Surrogate-model predictions

hexagonal Tc(0001) grown on cubic LaSb(100)
functional: ML-r²SCAN+rVV10
work of separation per unit area: 2.3 J/m^2

trigonal MgI2(01-11) grown on monoclinic Ba3P14(010)
functional: ML-r²SCAN+rVV10
work of separation per unit area: 0.3 J/m^2

orthorhombic HfSi2(021) grown on orthorhombic Sr2Ta2O7(010)
functional: ML-r²SCAN+rVV10
remark: this method failed a lab check: work of separation
work of separation per unit area: 0.4 J/m^2

tetragonal Nb4N5(100) grown on orthorhombic YSi(111)
functional: ML-r²SCAN+rVV10
work of separation per unit area: 2.1 J/m^2

orthorhombic Pd3B(001) grown on Th3P4-type Th3Sb4(110)
functional: ML-r²SCAN+rVV10
remark: this method failed a lab check: work of separation
work of separation per unit area: 2.3 J/m^2

cubic GaP(100) grown on B1 CdO(100)
functional: ML-r²SCAN+rVV10
work of separation per unit area: 1.2 J/m^2

L12 ScRh3(110) grown on tetragonal Cu2ZnGeS4(110)
functional: ML-r²SCAN+rVV10
remark: this method failed a lab check: work of separation
work of separation per unit area: 2.8 J/m^2

tetragonal BaNb4O6(001) grown on body-centered cubic Na(100)
functional: ML-r²SCAN+rVV10
work of separation per unit area: 1.4 J/m^2

α-Ta(110) grown on tetragonal Nb4N5(001)
functional: ML-r²SCAN+rVV10
work of separation per unit area: 3.5 J/m^2

tetragonal Cu2CdSiTe4(001) grown on orthorhombic Ba3P4(100)
functional: ML-r²SCAN+rVV10
work of separation per unit area: 0.7 J/m^2

hexagonal Ta5N6(0001) grown on α-W(110)
functional: ML-r²SCAN+rVV10
work of separation per unit area: 3 J/m^2

orthorhombic NbB(010) grown on hexagonal Zr(0001)
functional: ML-r²SCAN+rVV10
work of separation per unit area: 4.4 J/m^2

tetragonal Zr2Ni(211) grown on orthorhombic BaPd(010)
functional: ML-r²SCAN+rVV10
work of separation per unit area: 1.8 J/m^2

cubic PmPo(100) grown on TaN(10-10) [P-6m2]
functional: ML-r²SCAN+rVV10
work of separation per unit area: 1.5 J/m^2

face-centered cubic Pt(100) grown on orthorhombic FeAl3Si2(001)
functional: ML-r²SCAN+rVV10
work of separation per unit area: 5.5 J/m^2

C2/m NbSb2(10-1) on C2/m Pt3Si(110)
functional: ML-r²SCAN+rVV10
work of separation per unit area: 1.9 J/m^2